Surrogate-model predictions

| crystal | case | method | binding energy (positive if they attract) (Co_i(0) + Cr_i(0) → Co_i–Cr_i(0)) [eV] |
|---|---|---|---|
| c-elemental silicon | Cr interstitial paired with the Co interstitial | ML-estimated hybrid DFT (HSE06) | 0.58 |